Estimated by a model fitted to DFT

{"compound": "Ibam SiSe2(010) on Fddd Sc2Te3(001)", "method": "estimated r2SCAN+rVV10", "work of separation [J/m²]": 0.23}